Surrogate-model predictions

1. HfO2 (Pca21), Be on Hf's site next to Ta on Hf's site: estimated HSE06 (remark: shallow levels aren't counted) (-6/-7) thermodynamic transition level above the valence band edge 5.94 eV
2. 2H-molybdenum disulfide, complex of Ga incorporated on the Mo sublattice and Re incorporated on the Mo sublattice: ML-HSE06 (remark: shallow levels aren't counted) (-1/-2) thermodynamic transition level above the valence band edge 0.89 eV
3. zinc-blende GaAs (F-43m), Te on As's site next to interstitial Fe: estimated HSE06 association energy (EF at midgap, positive means attraction) -0.04 eV
4. wurtzite ZnO (P63mc), Ag on Zn's site next to Cu on Zn's site: ML-HSE06 association energy (neutral defects, positive means attraction) 0.26 eV
5. beta-Si3N4 (P63/m), Na on Si's site next to Nb on Si's site: ML-estimated HSE06 association energy (Na_Si^0 + Nb_Si^+1 ⇌ (Na_Si-Nb_Si)^+1, positive means attraction) 0.84 eV
6. 4H-silicon carbide, complex of In incorporated on the C sublattice and Zn incorporated on the Si sublattice: surrogate HSE06 association energy (EF at the CBM, positive means attraction) -0.89 eV
7. cubic scandium oxide, complex of Zn incorporated on the Sc sublattice and F in an interstitial position: ML-HSE06 (remark: shallow levels aren't counted) (+1/0) thermodynamic transition level above the valence band edge 0.52 eV
8. low quartz (silica), complex of N incorporated on the O sublattice and Cu in an interstitial position: ML-estimated HSE06 association energy (N_O^-1 + Cu_i^+1 ⇌ (N_O-Cu_i)^0, positive means attraction) 2.01 eV
9. β-gallium oxide (C2/m, #12), complex of Cd incorporated on the Ga sublattice and F in an interstitial position: estimated HSE06 (remark: shallow levels aren't counted) (-1/-2) thermodynamic transition level above the valence band edge 1.79 eV
10. boron nitride (BN) (F-43m, #216), complex of Ta incorporated on the B sublattice and vanadium in an interstitial position: surrogate HSE06 association energy (Ta_B^+2 + vanadium_i^+2 ⇌ (Ta_B-vanadium_i)^+4, positive means attraction) -1.61 eV
11. ordered Hf0.5Zr0.5O2 (Pc, #7), complex of N incorporated on the O sublattice and Be in an interstitial position, ordered alloy structure: ML-estimated HSE06 (remark: shallow levels aren't counted) (+7/+5) thermodynamic transition level above the valence band edge 1.03 eV
12. aluminum nitride (AlN), complex of Cl incorporated on the N sublattice and Zn incorporated on the Al sublattice: ML-predicted HSE06 (remark: shallow levels aren't counted) (+1/-1) thermodynamic transition level above the valence band edge 5.24 eV
13. rutile SnO2 (P42/mnm), Ge on Sn's site next to Ta on Sn's site: surrogate HSE06 association energy (Ge_Sn^0 + Ta_Sn^+1 ⇌ (Ge_Sn-Ta_Sn)^+1, positive means attraction) 0.07 eV
14. gallium nitride (GaN), complex of Y incorporated on the Ga sublattice and a native N interstitial: ML-predicted HSE06 association energy (Y_Ga^0 + N_i^+3 ⇌ (Y_Ga-N_i)^+3, positive means attraction) 0.23 eV
15. baddeleyite (zirconia), complex of Al incorporated on the Zr sublattice and Si incorporated on the O sublattice: estimated HSE06 (remark: shallow levels aren't counted) (+1/-1) thermodynamic transition level above the valence band edge 3.47 eV
16. θ-alumina, complex of Zr incorporated on the Al sublattice and H in an interstitial position: ML-predicted HSE06 association energy (EF at midgap, positive means attraction) -0.47 eV